Estimated by a model fitted to DFT

Compound  Method  Remark  Result
Ba2BiSbO6(11-20) on a Sr3P4(100) substrate  ML-estimated r2SCAN+rVV10  -  ideal work of separation (W_sep) 1.2 J m⁻²
La(001) coating on BeAl2O4(100)  ML-estimated r2SCAN+rVV10  this method failed a lab check: a work of adhesion's change between two substrates  separation work 2.1 J m⁻²
Pnnm CrB4(101) on P-4m2 AlGaAs2(112) [zincblende (110)]  ML-estimated r2SCAN+rVV10  this method failed a lab check: work of separation  ideal work of separation (W_sep) 1.7 J m⁻²
Y2C3(100) on a BaCu2O2(001) substrate  ML-estimated r2SCAN+rVV10  this method failed a lab check: work of separation  ideal work of separation (W_sep) 2 J m⁻²
ScPt(110) on a FePd(001) substrate  ML-estimated r2SCAN+rVV10  -  ideal work of separation (W_sep) 3.5 J m⁻²
V3B2(110) on a Zn(0001) substrate  ML-estimated r2SCAN+rVV10  -  ideal work of separation (W_sep) 3.5 J m⁻²
rhombohedral BaTiO3(11-20) on a CeO2(110) substrate  ML-estimated r2SCAN+rVV10  -  ideal work of separation (W_sep) 1.6 J m⁻²
YZn(110) on a Ti6O(0001) substrate  ML-estimated r2SCAN+rVV10  -  ideal work of separation (W_sep) 3.1 J m⁻²